Surrogate-model predictions

formula & functional & W_sep [J/m²] \\
\hline
tetragonal TaO2(100)/cubic Pd(100) & estimated r2SCAN+rVV10 & 2 \\